# Values estimated by a neural network for known or invented materials (not calculations)

In0.25Al0.0625Ga0.6875As/In0.25Ga0.75As0.1875Sb0.8125 on GaAs(001) was studied in ML-HSE06 + spin-orbit coupling (remark: this method failed a lab check), where its CBO (second layer relative to the first layer) equals 0.2 eV.

In0.0625Ga0.9375As/CdS on GaAs(001) was studied in ML-HSE06 + spin-orbit coupling (remark: this method failed a lab check), where its CBO (second layer relative to the first layer) equals -0.5 eV.

RbBiNb4O12 (space group R3) was studied in ML-r²SCAN, where its ΔHf equals -2.6 eV atom⁻¹.

Sn3Ni10Al3Ba2 (space group #6) was studied in ML-r²SCAN, where its ΔHf equals -0.3 eV atom⁻¹.